Predictions of a model fitted to DFT for known or invented materials.

| Compound | Space group | System | Functional | Remark | Result |
|---|---|---|---|---|---|
| Fm-3m ZrN(100) on C2/m BiS2(10-1) | - | - | ML-r2SCAN+rVV10 with HSE06 band edges | this method failed a lab check | Schottky barrier height for electrons 0.48 eV |
| interface between crystalline Zr$_3$WC$_4$ and amorphous hafnium silicate, with 2 O/nm² at the interface | - | - | ML-r2SCAN | a learned potential made the glass; this method failed a lab check | effective work function 5.22 eV |
| KVO$_3$ (potassium metavanadate) | P6$_3$/mmc | (10$\bar{1}$0) slab | ML-r2SCAN | - | ionization potential (IP) 5.07 eV |
| AgGaTeSe | I212121 | - | ML-r2SCAN+rVV10 | - | hole effective mass 0.54 m₀ |
| amorphous Co50B31W15Ta4 | - | - | ML-r2SCAN | a learned potential made the glass | mass density (ρ) 11.19 g/cm^3 |
| YMnCoB$_2$ | I$\bar{4}$m2 | - | ML-r2SCAN | - | ρ(300 K) 23.9 μΩ cm |
| amorphous La50Si40Ti10 oxynitride with 36% N | - | - | ML-r2SCAN | a learned potential made the glass | predicted band gap including tail states 2.68 eV |
| Ni$_2$SbO$_2$(ScO$_3$) | Pbam | - | ML-r2SCAN+U and HSE06 | - | ε$_∞$ 4.67 |